Machine-learning estimates:

Crystal, Space group, Case, Functional, Remark, Result
Ac1 O5 P1 Zr1, "P-1, #2", -, ML-r²SCAN+U, -, electron DOS mass m_de 4.8 m_e
Ni₃Si/ZnSe(001) Schottky junction, -, -, ML-r²SCAN with HSE06 band edges, this method failed a lab check, Φ_Bp 1.06 eV
HfTa3O6, Cc, -, ML-DFT (r2SCAN), -, hole polaron effective mass 3.43 m_e
Cu1 O4 W1, "P2/c, #13", -, ML-DD-r²SCANH with spin-orbit coupling, -, minimum direct energy gap less the fundamental gap with the dielectric-dependent hybrid DD-r²SCANH 0.064 eV
Cu1 Ra1 Sc1 Te3, "Imm2, #44", -, ML-r²SCAN+rVV10 and r²SCAN, -, ΣI_IR 1601 km/mol
SrNi2GeN, I4mm, -, ML-DFT (r2SCAN), -, shear wave velocity 2.77 km s⁻¹
Ag1 C1 Pd2 Pt4, "R-3m, #166", -, ML-DFT (r2SCAN), -, visible light transmittance of a 10 nm film 25.1 %
P3 Ru2 Sb1, "Pm, #6", -, ML-DFT (r2SCAN), -, Fröhlich coupling constant α for electrons 0.323
Fe2 Ga5 Hf1, "I4/mmm, #139", -, ML-DFT (r2SCAN), -, paramagnetic Curie–Weiss temperature 906 K
MgI₂(01-11)/GdInO₃(11-20) heterointerface, -, -, ML-r²SCAN+rVV10 with HSE06 band edges, 4f levels left out, conduction band lineup (film measured from the substrate) 1.89 eV
Cs2 Te3, "Cmc2₁, #36", Br-for-Te substitution, ML-DD-RSH-CAM, further charges may be stable, (1+/0) level's depth below the conduction band minimum 0.52 eV
In2 Pt2 Sn1, "Fddd, #70", -, ML-DFT (r2SCAN), -, hyperbolic bandwidth 0.000 eV
TlHBr2, I4/mcm, -, ML-r²SCAN+rVV10 shifted to the HSE06 gap, -, ideal solar cell efficiency for a 0.5 μm thick absorber with direct absorption only 1.4 %
Cu2 La2 Mg1, "P4/mbm, #127", -, ML-DFT (r2SCAN), -, stiffness matrix element C11 64 GPa
As3 K1 O9 Zn1, "Pc, #7", -, ML-DFT (r2SCAN), -, electron polaron binding energy E_p 138 meV
La2PtIn, Cmcm, -, ML-DFT (r2SCAN), -, "ω_p,max 3.85 eV"